crystal & space group & method & electron band mass [m_e] \\
\hline
BaCoRuF6 & P-31c, No. 163 & ML-r²SCAN+U & 30 \\
La3CuGeO7 & P-1, No. 2 & ML-r²SCAN+rVV10, without spin-orbit coupling, over all directions & 1.09 \\